Compound; Theory; Remark; Valence band offset ΔE_v (positive if lower in the substrate) [eV]
film of Th3N4(0001) on Cs2O(10-14), lattice match 2; ML-r2SCAN+rVV10 with HSE06 band edges; -; 0.49
R-3m Cs2O(0001) on Pbca PdS2(001); ML-r2SCAN+rVV10 with HSE06 band edges; -; 0.19
film of BaI2(100) on BaO2(001); ML-r2SCAN+rVV10 with HSE06 band edges; -; -0.85
film of Cu2HgSiTe4(001) on GaP(110); ML-r2SCAN+rVV10 with HSE06 band edges; -; 0.90
film of AlN(10-10) on Mg2V2O7(001); ML-r2SCAN+rVV10 with HSE06 band edges; -; 1.86
film of MgTe2O5(001) on AgInO2(01-12); ML-r2SCAN+rVV10 with HSE06 band edges; -; 0.51
film of MgSe(100) on rhombohedral Al2O3(0001); ML-r2SCAN+rVV10 with HSE06 band edges; -; 2.88
Pnma BaCeO3(101) on C2/m Ga2O3(100); ML-r2SCAN+rVV10 with HSE06 band edges; -; 0.80
P-3m1 MgBr2(0001) on Fd-3m Si(110), fit 2; ML-r2SCAN+rVV10 with HSE06 band edges; -; -2.68
film of Si(100) on Cu2HgSiTe4(110), lattice match 3; ML-r2SCAN+rVV10 with HSE06 band edges; -; -0.09
film of ScAlN2(010) [wurtzite (10-10)] on SrO2(001); ML-r2SCAN+rVV10 with HSE06 band edges; -; 1.47
film of PbSe(100) on Sr2NI(10-11), lattice match 2; ML-r2SCAN+rVV10 with HSE06 band edges; -; 0.26
film of SnF3(100) on ZnFe2O4(110); ML-r2SCAN+rVV10 with HSE06 band edges; -; -0.59
P-4m2 InGaSb2(100) [zincblende (110)] on R-3m RbDyS2(0001), fit 2; ML-r2SCAN+rVV10 with HSE06 band edges; 4f levels left out; -0.11
film of CaTe(100) on Bi2Se3(0001); ML-r2SCAN+rVV10 with HSE06 band edges; -; 0.98
film of Ba3V2O8(01-15) on BP(100); ML-r2SCAN+rVV10 with HSE06 band edges; -; -3.58